ML-r2SCAN+rVV10 gives a-Ti-Nb-Si-O (cation ratio Ti:Nb:Si = 59:24:17) (remark: a learned potential made the glass) a mass per unit volume of 3.77 g cm⁻³. ML-r2SCAN+rVV10 predicts that amorphous Ta61Hf39 oxide (remark: a learned potential made the glass) has a mass per unit volume of 8.28 g cm⁻³.